Machine-learning estimates, not calculations

Formula; Symmetry; System; Method; Migration barrier [eV]
WS2; P63/mmc; Be migration by the interstitial mechanism, bulk 2H, charge 0; ML-predicted r2SCAN meta-GGA; 0.91
Al2O3; R-3c; Ba migration by the vacancy mechanism, corundum, on Al's site, paired with a vacancy of Al, charge -4; ML-predicted r2SCAN meta-GGA; 2.75
cubic Ge; No. 227; vacancy-assisted diffusion of substitutional manganese on germanium sites, diamond-cubic, +2 charge state; ML-estimated r2SCAN meta-GGA; 1.15
Nb; Im-3m; Br migration by the vacancy mechanism, bcc, on Nb's site, paired with a vacancy of Nb; surrogate r2SCAN meta-GGA; 1.12
tetragonal SrTiO₃; No. 140; rhenium interstitial migration, tetragonal, +1 charge state; surrogate r2SCAN meta-GGA; 1.93
monoclinic InGaZnO₄; No. 10; argon interstitial migration, ordered crystalline, neutral; estimated r2SCAN meta-GGA; 1.03
cubic TiC; No. 225; vacancy-assisted diffusion of substitutional strontium on carbon sites, rock-salt; ML-estimated r2SCAN meta-GGA; 4.82
cubic ZnTe; No. 216; vacancy-assisted diffusion of substitutional niobium on zinc sites, zinc-blende, +1 charge state; ML-r2SCAN meta-GGA; 1.57